Machine-learning estimates, not calculations

Q: What does surrogate r²SCAN give for the Ca–vacancy pair moving on the Si sublattice in 3C-SiC (+2 charge state)?
A: The migration barrier is 5.3 eV.

Q: What does ML-estimated HSE give for a Cl–O defect pair (Cl_{Si}–O_{i}) in diamond cubic Si (remark: shallow levels aren't counted)?
A: The ε(3+/2+) − E_v is 0.17 eV.

Task: estimate the surrogate HSE result for a N–N defect pair (N_{O}–N_{i}) in monoclinic HfO2.
Answer: complex binding energy (energy released on pairing) for neutral defects 2.47 eV

Q: What does estimated HSE give for a Se–vacancy defect pair (Se_{N}–V_{N}) in wurtzite GaN [P6_3mc]?
A: The complex binding energy (energy released on pairing) for neutral defects is 1.23 eV.

Q: What does ML-HSE give for a C–Cd defect pair (C_{Al}–Cd_{Al}) in α-Al2O3 (remark: shallow levels aren't counted)?
A: The ε(3+/2+) − E_v is 0.13 eV.

Q: What does ML-estimated HSE give for a Si–Zr defect pair (Si_{Zr}–Zr_{O}) in baddeleyite (ZrO2)?
A: The complex binding energy (energy released on pairing) for neutral defects is 2.57 eV.